Estimates for ideal, clean interfaces

ML-predicted r2SCAN+rVV10 gives P-6m2 WN(10-10) on Pm-3m LaSn3(110) a work of separation per unit area of 1.4 J/m².
ML-predicted r2SCAN+rVV10 gives the CoSn (10-10)/B6O (01-12) interface (remark: this method failed a lab check: work of separation) a work of separation per unit area of 2.8 J/m².
ML-predicted r2SCAN+rVV10 gives the Mg (0001)/Mn2Au (110) interface a work of separation per unit area of 2 J/m².
ML-predicted r2SCAN+rVV10 predicts that the ScPt3 (110)/Cu (111) interface has a work of separation per unit area of 3.7 J/m².
ML-predicted r2SCAN+rVV10 gives the ZrRu (100)/TbZn (100) interface a work of separation per unit area of 4.2 J/m².
ML-predicted r2SCAN+rVV10 gives P4/mmm TiAl(110) on P4/mbm Ta3B2(100) a work of separation per unit area of 4 J/m².
ML-predicted r2SCAN+rVV10 gives the Zr2Ni (110)/VIr3 (110) interface a work of separation per unit area of 5.6 J/m².
ML-predicted r2SCAN+rVV10 predicts that the Ni3Ge (111)/Nb5N6 (0001) interface has a work of separation per unit area of 2.6 J/m².
ML-predicted r2SCAN+rVV10 predicts that the hexagonal La (0001)/Sr (0001) interface has a work of separation per unit area of 1.3 J/m².
ML-predicted r2SCAN+rVV10 gives the AgAlTe2 (101)/RuSi (110) interface a work of separation per unit area of 1.2 J/m².
ML-predicted r2SCAN+rVV10 gives the MoC (11-20)/Ca3Ti2O7 (110) interface (remark: this method failed a lab check: work of separation) a work of separation per unit area of 1.5 J/m².
ML-predicted r2SCAN+rVV10 predicts that the TaRu (101)/CoAl (100) interface has a work of separation per unit area of 5.5 J/m².